Machine-learning estimates, not calculations

Q: What does ML-estimated HSE06 give for Be substituting for Zr as a nearest neighbour of Mn at a site normally held by Hf in Hf0.5Zr0.5O2 in hafnia's polar orthorhombic form, with Hf and Zr in alternate (001) planes?
A: The equilibrium binding energy at the conduction band's bottom is -0.6 eV.

Task: estimate the estimated HSE06 result for the nearest-neighbour pair of P occupying one C site and the Na_i defect in cubic diamond (C).
Answer: pair binding energy at total charge +2 -1.38 eV

Q: What does ML-HSE06 give for substitutional arsenic on the boron sublattice next to a Lu_B substitution in cubic BAs?
A: The binding energy (positive if they attract) (As_B(+2) + Lu_B(0) → As_B–Lu_B(+2)) is 0.04 eV.

Q: What does ML-predicted HSE06 give for Cd on the Ga sublattice and a single Co interstitial on neighbouring sites in hexagonal GaN?
A: The reaction energy gain for Cd_Ga(-1) + Co_i(+2) → Cd_Ga–Co_i(+1) is 1.3 eV.

Task: estimate the ML-predicted HSE06 result for the Si_Zn-Be_i pair in sphalerite ZnSe.
Answer: neutral binding energy 0.35 eV

Q: What does ML-HSE06 give for Na on Hf's site next to interstitial Cr in m-HfO2?
A: The reaction energy gain for Na_Hf(-1) + Cr_i(+4) → Na_Hf–Cr_i(+3) is 2.14 eV.

Task: estimate the ML-estimated HSE06 result for a Cu_B substitution paired with an extra, interstitial potassium atom in c-BN.
Answer: binding energy (positive if they attract) (Cu_B(-1) + K_i(+1) → Cu_B–K_i(0)) 1.41 eV

Task: estimate the ML-predicted HSE06 result for the first-neighbour pair formed by interstitial H and C on the Ga sublattice in CuAu-type InGaAs2 (an ordered alloy).
Answer: defect-pair binding energy for C_Ga(+1) + H_i(+1) → C_Ga–H_i(+2) 0.55 eV

Task: estimate the ML-predicted HSE06 result for substitutional Br on the F site with Si at a site normally held by Ca as its nearest neighbour in fluorite CaF2.
Answer: charge-conserving binding energy for Br_F(-1) + Si_Ca(-2) → Br_F–Si_Ca(-3) 1.6 eV

Task: estimate the ML-HSE06 result for substitutional fluorine on the oxygen sublattice paired with sulfur replacing an oxygen atom in hexagonal La2O3 (P-3m1).
Answer: binding energy in the neutral charge state 0.22 eV

Q: What does ML-estimated HSE06 give for the C_Si-F_Si pair in 3C-SiC (F-43m)?
A: The complex binding energy, C_Si(0) + F_Si(+3) → C_Si–F_Si(+3) is 0.92 eV.

Q: What does ML-estimated HSE06 give for F occupying one O site and a single Cl atom replacing O on neighbouring sites in alpha-quartz GeO2?
A: The binding energy with pair and constituents neutral is 2.85 eV.

Task: estimate the ML-HSE06 result for Ca occupying one In site immediately neighbouring one Ca atom in place of a host In atom in bixbyite In2O3.
Answer: binding energy of the neutral pair 0.9 eV

Q: What does estimated HSE06 give for C on Si's site next to interstitial Li in α-quartz SiO2 (P3221)?
A: The binding energy of the pair in charge state 0 is 1.89 eV.

Q: What does ML-estimated HSE06 give for a K_i interstitial beside C replacing a Ga atom in zinc-blende GaAs (F-43m)?
A: The binding energy with pair and constituents neutral is 0.88 eV.

Task: estimate the ML-HSE06 result for one La atom in place of a host Zn atom directly beside the Cl_i defect in B4 ZnO.
Answer: neutral-state association energy -0.37 eV

Q: What does surrogate HSE06 give for the nearest-neighbour configuration of one Cr atom in an interstitial position and an extra Cu atom between lattice sites in diamond-cubic Ge (Fd-3m)?
A: The binding energy (positive if they attract) (between neutral defects) is 0.49 eV.

Q: What does ML-HSE06 give for silver at a tin site paired with an extra, interstitial nitrogen atom in litharge-type SnO?
A: The energy lowering upon pairing, Ag_Sn(-1) + N_i(+1) → Ag_Sn–N_i(0) is 0.71 eV.

Q: What does surrogate HSE06 give for the Ga_P-Si_In pair in zinc-blende InP?
A: The binding energy (positive if they attract) (Ga_P(-1) + Si_In(+1) → Ga_P–Si_In(0)) is 0.78 eV.

Task: estimate the surrogate HSE06 result for substitutional Si on the O site in the first coordination shell of Nb on the Sn sublattice in tetragonal rutile SnO2.
Answer: binding energy (attraction positive) for Nb_Sn(+1) + Si_O(-1) → Nb_Sn–Si_O(0) 0.84 eV

Q: What does ML-estimated HSE06 give for one F atom in place of a host Si atom paired with a single Pt atom replacing Si at nearest-neighbour distance in SiGe, ordered as zinc blende (the real alloy is random)?
A: The complex binding energy for total charge +1 is 1 eV.

Q: What does ML-HSE06 give for a V_N vacancy beside a La_Al substitution in 2H-AlN?
A: The association energy for La_Al(0) + v_N(0) → La_Al–v_N(0) is 1.79 eV.

Q: What does surrogate HSE06 give for a nearest-neighbor pair of a F_i interstitial and aluminum replacing a strontium atom in antiferrodistortive SrTiO3?
A: The fixed-charge binding energy (q = 0) is 0.31 eV.

Task: estimate the surrogate HSE06 result for a vacancy left by a missing Ti atom and Zn on the Ti sublattice side by side in rutile TiO2 (P42/mnm).
Answer: neutral complex dissociation energy 0.69 eV

Q: What does ML-HSE06 give for zinc in place of one silicon atom beside substitutional oxygen on the nitrogen sublattice in orthorhombic Si2N2O?
A: The charge-neutral pair binding energy is 5.61 eV.

Task: estimate the ML-HSE06 result for a complex of N replacing a S atom and Na substituting for Mo in 2H-MoS2 (P63/mmc).
Answer: charge-conserving binding energy for N_S(0) + Na_Mo(-1) → N_S–Na_Mo(-1) 0.81 eV

Task: estimate the ML-HSE06 result for B at an In site paired with a La atom occupying a Ga site in InGaZnO4 (P2/m) (an ordered alloy).
Answer: binding energy, neutral complex from neutral partners 0.61 eV

Q: What does surrogate HSE06 give for the F_Te-Ge_Zn complex in zinc-blende ZnTe?
A: The Fermi-level-dependent binding energy at the valence band's top is -0.51 eV.

Task: estimate the estimated HSE06 result for a C atom at an interstitial site beside Sc substituting for Mg in rock-salt MgO.
Answer: binding energy (positive if they attract) (Fermi level at the valence band's top) -2.07 eV

Task: estimate the ML-estimated HSE06 result for Zr on O's site next to interstitial N in monoclinic ZrO2 (P21/c).
Answer: binding energy of the pair in charge state +7 0.04 eV

Task: estimate the ML-estimated HSE06 result for tungsten replacing an yttrium atom paired with interstitial nitrogen in bixbyite Y2O3.
Answer: fixed-charge binding energy (q = +4) -0.21 eV

Task: estimate the ML-estimated HSE06 result for the Pd_Si-Co_i complex in silicon.
Answer: binding energy for Pd_Si(0) + Co_i(+1) → Pd_Si–Co_i(+1) 0.6 eV